Estimated by a model fitted to DFT

According to estimated r²SCAN+rVV10, an Im-3m Ta (100)/Fm-3m Mg2Sn (110) junction (remark: this method failed a lab check: work of separation) has a separation work of 2.07 J/m2.
According to estimated r²SCAN+rVV10, an Imma BaPbO3 (001)/R-3m CuAlO2 (01-12) junction has a separation work of 1.6 J/m2.
According to estimated r²SCAN+rVV10, a Pbam Y4C5 (010)/I4_1/amd HfSiO4 (101) junction (remark: this method failed a lab check: work of separation) has a separation work of 2.02 J/m2.
At the estimated r²SCAN+rVV10 level, a P6_3mc MgTe (10-10)/R-3c ZnCO3 (10-14) junction shows a separation work of 0.7 J/m2.
According to estimated r²SCAN+rVV10, the NiAl (110)–rutile-structured GeO2 (110) interface (remark: this method failed a lab check: a work of adhesion's change between two substrates) has an ideal work of separation (W_sep) of 1.43 J/m2.
At the estimated r²SCAN+rVV10 level, a Fm-3m YSe (100)/I4_1md TaP (001) junction shows a separation work of 2.33 J/m2.
According to estimated r²SCAN+rVV10, Fm-3m HfC(100) on I4/mcm TlInSe2(100) (remark: this method failed a lab check: work of separation) has a separation work of 0.58 J/m2.
According to estimated r²SCAN+rVV10, a P-3m1 HfTe2 (0001)/Fm-3m SrF2 (111) junction (remark: this method failed a lab check: work of separation) has a separation work of 0.28 J/m2.
At the estimated r²SCAN+rVV10 level, a Fm-3m Na2Te (110)/P2/c YTaO4 (001) junction shows a separation work of 0.68 J/m2.
At the estimated r²SCAN+rVV10 level, an I4mm BaSrTi2O6 (110) [perovskite (100)]/P-3m1 Mg3Sb2 (0001) junction shows a separation work of 1.46 J/m2.
At the estimated r²SCAN+rVV10 level, P21/c NdSe2(100) on P4/nmm BiOBr(001) shows a separation work of 0.3 J/m2.
According to estimated r²SCAN+rVV10, a Pm-3m PdCu3 (100)/Pm-3m VRh3 (100) junction has a separation work of 5.02 J/m2.
According to estimated r²SCAN+rVV10, a Fm-3m Rb2Te (111)/4H SiC (0001)A junction has a separation work of 1.19 J/m2.
According to estimated r²SCAN+rVV10, Pm-3m SrHg(111) on Pm-3n V3Sb(110) has a separation work of 2.43 J/m2.
According to estimated r²SCAN+rVV10, Fm-3m Co2MnSi(110) on I-42d ZnSnP2(100) (remark: this method failed a lab check: work of separation) has a separation work of 2.03 J/m2.
According to estimated r²SCAN+rVV10, a Cmcm La3TaO7 (001)/Fm-3m SnTe (110) junction has a separation work of 0.67 J/m2.
At the estimated r²SCAN+rVV10 level, a Pm-3m SrTiO3 (100)/F-43m CdSe (100) junction shows a separation work of 0.74 J/m2.
At the estimated r²SCAN+rVV10 level, a P-3m1 PtSe2 (0001)/P2_1/c Ag2SiS3 (10-1) junction (remark: this method failed a lab check: work of separation) shows a separation work of 0.27 J/m2.
At the estimated r²SCAN+rVV10 level, a P6_3/mmc NiAs (10-11)/P2_12_12_1 BaGeO3 (001) junction (remark: this method failed a lab check: work of separation) shows a separation work of 1.03 J/m2.
At the estimated r²SCAN+rVV10 level, F-43m ThNiSn(110) on I-42d AgInTe2(110) shows a separation work of 1.7 J/m2.
At the estimated r²SCAN+rVV10 level, the Rh (001)–CdF2 (110) interface (remark: this method failed a lab check: a work of adhesion's change between two substrates) shows an ideal work of separation (W_sep) of 1.42 J/m2.
At the estimated r²SCAN+rVV10 level, a Pnma BaCu2Se2 (101)/R-3m GaGeTe (0001) junction shows a separation work of 0.3 J/m2.
According to estimated r²SCAN+rVV10, Fd-3m ScNi2(111) on F-43m CuI(110) (remark: this method failed a lab check: work of separation) has a separation work of 1.8 J/m2.
According to estimated r²SCAN+rVV10, Pnma TiB(001) on Fm-3m Mg2Si(110) (remark: this method failed a lab check: work of separation) has a separation work of 2.57 J/m2.